# Estimates from a network trained on simulations for real and hypothetical materials (not calculations)

According to ML-r2SCAN, tetragonal Cs3In2SbO6 [P4_2/m] has a shear modulus μ of 17.4 GPa.
At the ML-r2SCAN level, orthorhombic Y4AgGa3 [Imm2] shows a shear modulus μ of 38.4 GPa.
At the ML-r2SCAN level, Sc6Sn2TeS3 [C2/m] shows a shear modulus μ of 46.5 GPa.
According to ML-r2SCAN, rhombohedral Pa3AsN4 [R-3m] has a shear modulus μ of 81 GPa.
According to ML-r2SCAN, AlTi3V2N3 [P4/mmm] has a shear modulus μ of 139 GPa.
According to ML-PBEsol, monoclinic LuZr5C6 [C2/m] has a shear modulus μ of 153 GPa.
According to ML-r2SCAN, monoclinic SmMoO4Cl [C2/m] has a shear modulus μ of 20.0 GPa.
According to ML-r2SCAN, Ba3Ca13 [Amm2] has a shear modulus μ of 7.4 GPa.
At the ML-r2SCAN level, Ti13Ag4S25O [Pbcm] shows a shear modulus μ of 28.0 GPa.
At the ML-r2SCAN+rVV10 level, tetragonal Lu2PTi [P4/mmm] shows a shear modulus μ of 58 GPa.
According to ML-r2SCAN+rVV10, orthorhombic ordered In0.5Ga0.5Te [Pbca] has a shear modulus μ of 14.4 GPa.
According to ML-r2SCAN+U, monoclinic Sr2YMn2CoO7 [Cc] has a shear modulus μ of 52 GPa.